Machine-learning estimates, not calculations

Task: estimate the surrogate r²SCAN+rVV10 result for L21 Co2FeAl (110) on top of hexagonal Hf5Al3N (10-10).
Answer: separation work 4.01 J m⁻²

Q: What does surrogate r²SCAN+rVV10 give for Tl (0001) bonded to BaO-terminated BaTiO3 (001) (cubic perovskite type) (remark: this method failed a lab check: a work of adhesion's change between two substrates)?
A: The ideal work of separation (W_sep) is 0.42 J m⁻².